formula; theory; remark; threshold shift [V]
SiO2/HfO2 (amorphous, oxide dipole layer with Sr/V = 50/50); ML-r2SCAN; "a learned potential made the glass; this method failed a lab check; the HfO2 is largely crystalline"; -0.62
SiO2/HfO2 (amorphous, oxide dipole layer with Dy/Ti = 75/25); ML-r2SCAN; "a learned potential made the glass; this method failed a lab check; the HfO2 is largely crystalline"; -0.28
SiO2/HfO2 (amorphous, oxide dipole layer with Sr/Ra = 75/25); ML-r2SCAN; "a learned potential made the glass; this method failed a lab check; the HfO2 is largely crystalline"; -1.19
SiO2/HfO2 (amorphous, oxide dipole layer with Te/Gd = 75/25); ML-r2SCAN; "a learned potential made the glass; this method failed a lab check; the HfO2 is largely crystalline"; -0.71
PmO_x-inserted amorphous SiO2/HfO2; ML-r2SCAN; "a learned potential made the glass; this method failed a lab check; the HfO2 is largely crystalline"; -0.55
SiO2/HfO2 (amorphous, oxide dipole layer with Gd/Zr = 75/25); ML-r2SCAN; "a learned potential made the glass; this method failed a lab check; the HfO2 is largely crystalline"; -0.35
SiO2/HfO2 (amorphous, oxide dipole layer with Ba/Eu = 50/50); ML-r2SCAN; "a learned potential made the glass; this method failed a lab check; the HfO2 is largely crystalline"; -0.97
amorphous SiO2/HfO2 stack with an oxide layer whose cations are 50% gallium and 50% vanadium at a combined areal density of 3.6×10¹⁴ cm⁻²; ML-r2SCAN; "a learned potential made the glass; this method failed a lab check; the HfO2 is largely crystalline"; -0.02
SiO2/HfO2 (amorphous, oxide dipole layer with Nd/Mg = 50/50); ML-r2SCAN; "a learned potential made the glass; this method failed a lab check; the HfO2 is largely crystalline"; -0.49
amorphous SiO2/HfO2 with an oxide layer of 75% V and 25% Zr; ML-r2SCAN; "a learned potential made the glass; this method failed a lab check; the HfO2 is largely crystalline"; -0.19
SiO2/HfO2 (amorphous, oxide dipole layer with Pa/Rb = 75/25); ML-r2SCAN; "a learned potential made the glass; this method failed a lab check; the HfO2 is largely crystalline"; -0.60
SiO2/HfO2 (amorphous, oxide dipole layer with V/Ba = 75/25); ML-r2SCAN; "a learned potential made the glass; this method failed a lab check; the HfO2 is largely crystalline"; -0.59
SiO2/HfO2 (amorphous, oxide dipole layer with B/Eu = 75/25); ML-r2SCAN; "a learned potential made the glass; this method failed a lab check; the HfO2 is largely crystalline"; -0.27
SiO2/HfO2 (amorphous, oxide dipole layer with Po/Ba = 75/25); ML-r2SCAN; "a learned potential made the glass; this method failed a lab check; the HfO2 is largely crystalline"; -1.05
amorphous SiO2/HfO2 with an oxide layer of Ho, at 10.9×10¹⁴ cations/cm²; ML-r2SCAN; "a learned potential made the glass; this method failed a lab check; the HfO2 is largely crystalline"; -0.34
amorphous SiO2/HfO2 with an oxide layer of 50% Ag and 50% Nd; ML-r2SCAN; "a learned potential made the glass; this method failed a lab check; the HfO2 is largely crystalline"; -0.85
amorphous SiO2/HfO2 stack with an oxide layer whose cations are 50% aluminum and 50% zirconium at a combined areal density of 10.9×10¹⁴ cm⁻²; ML-r2SCAN; "a learned potential made the glass; this method failed a lab check; the HfO2 is largely crystalline"; 0.04
SiO2/HfO2 (amorphous, oxide dipole layer with Gd/Sn = 75/25); ML-r2SCAN; "a learned potential made the glass; this method failed a lab check; the HfO2 is largely crystalline"; -0.36
SiO2/HfO2 (amorphous, oxide dipole layer with Yb/Mg = 75/25); ML-r2SCAN; "a learned potential made the glass; this method failed a lab check; the HfO2 is largely crystalline"; -0.29
amorphous SiO2–HfO2 dielectric stack whose thulium oxide interlayer contains 3.6×10¹⁴ cations per square centimetre; ML-r2SCAN; "a learned potential made the glass; this method failed a lab check; the HfO2 is largely crystalline"; -0.24
SiO2/HfO2 (amorphous, oxide dipole layer with Mg/Pr = 75/25); ML-r2SCAN; "a learned potential made the glass; this method failed a lab check; the HfO2 is largely crystalline"; -0.44
amorphous SiO2/HfO2 with an oxide layer of 75% Lu and 25% V; ML-r2SCAN; "a learned potential made the glass; this method failed a lab check; the HfO2 is largely crystalline"; -0.17
amorphous SiO2/HfO2 with an oxide layer of 50% Nb and 50% In, at 3.6×10¹⁴ cations/cm²; ML-r2SCAN; "a learned potential made the glass; this method failed a lab check; the HfO2 is largely crystalline"; -0.14
SiO2/HfO2 (amorphous, oxide dipole layer with Ti/Zr = 75/25); ML-r2SCAN; "a learned potential made the glass; this method failed a lab check; the HfO2 is largely crystalline"; -0.07